Crystal & Symmetry & Case & Theory & Remark & Result \\
\hline
Ca3NbPd6Si3 & Pm & - & ML-r²SCAN & - & plasma frequency 2.64 eV \\
LaAl0.25Sc0.75O3/KTaO3 on KNbO3(001) & - & - & an ML model of a dielectric-dependent hybrid with spin–orbit coupling & this method failed a lab check & ΔEc (KTaO3 relative to LaAl0.25Sc0.75O3) -2.64 eV \\
Ca2ZnN2 & I4/mmm & - & ML-r²SCAN & without LO-TO splitting & maximum zone-center phonon frequency (no LO-TO splitting) 704 cm^-1 \\
Na6Co3Sb2P4 & Cmcm & - & ML-r²SCAN & - & formation energy -0.47 eV/atom \\
orthorhombic AlF6Li3 & - & scandium on the aluminum site (Sc_Al), in the growth regime where the defect forms most readily & ML-r2SCAN with HSE06 band edges & further charges may be stable & formation energy (EF = Eg/2) 0.40 eV \\
Sc (0001) on top of Mo2N (001) & - & - & ML-r2SCAN+rVV10 & this method failed a lab check & work of separation 3.93 J/m² \\
(1 0 1)-oriented Fe2MnNPd surface & Pmm2 & - & ML-r²SCAN & - & work function φ 4.15 eV \\
Bi2Se3O10 (110) covered by tetragonal GeO2 (110) & - & - & ML-r2SCAN+rVV10 with HSE06 band edges & - & ΔEv (GeO2 relative to Bi2Se3O10) -0.35 eV \\
a-Fe49B27Co16Cr8 & - & - & ML-r²SCAN & a learned potential made the glass & density ρ 7.31 g/cm^3 \\
Nb2Pd3Se8 & Pbam & niobium vacancy (V_Nb) & ML-r2SCAN with HSE06 band edges & further charges may be stable & trap level Et − Ev (1+/0) 0.51 eV \\
Pb3Se2Te & P-3m1 & - & ML-HSE06 with spin-orbit coupling where it matters & - & electron effective mass 0.150 m_0 \\
La2LuGa4AlO12 & Ibca & O vacancy, in the growth that favours it most & ML-r2SCAN with HSE06 band edges & further charges may be stable & formation energy (EF = Eg/2) 0.53 eV \\
Ga4LaO24Ru4YZn6 & P23 & - & ML-r²SCAN & - & incompressibility 186 GPa \\
Cl5CoCs2ITl & C2/c & - & ML-r2SCAN+rVV10 & - & mh* 1.19 m_0 \\
(2 2 1)-oriented AlGd3S surface & Pm-3m & - & ML-r2SCAN+rVV10 & - & work function φ 3.20 eV \\
Be2Co2Si & I4/mmm & - & ML-r²SCAN & - & formation energy -0.26 eV/atom \\